Within ML-r2SCAN, SbGaO₃ (Cm) (remark: without LO-TO splitting) is found to have a top optical phonon of 746 cm-1.
I-42m Cu2ZnGeSe4(001) on I-42d CuAlS2(101) was studied in ML-r2SCAN+rVV10 with HSE06 band edges, where its valence offset (film less substrate) equals 0.91 eV.
Within ML-r2SCAN and HSE06, Cu2V2O7 (C2/m) is found to have a static permittivity of 12.0.
Within ML-r2SCAN with HSE06 band edges, the MoAl₅/AlGaAs₂(110) contact (remark: this method failed a lab check) is found to have an electron barrier of 0.80 eV.
Within ML-r2SCAN, Ru₆PtBi₂ (P6̄2m) is found to have a plasma frequency of 3.26 eV.
Within ML-BEEF-vdW, on RPBE's structures, a ScRuRhSi(331) slab (F4̄3m) is found to have an adsorption energy of CO by BEEF-vdW of -2.08 eV.
The V_O defect in La₅O₂NS₄ (C2/m) was studied in ML-r2SCAN with HSE06 band edges (remark: further charges may be stable), where its transition level above valence band (+1/0) equals 2.13 eV.
Pd in the W matrix (T = 500 K) was studied in ML-r2SCAN, where its free energy of segregation to grain boundaries equals -1.52 eV.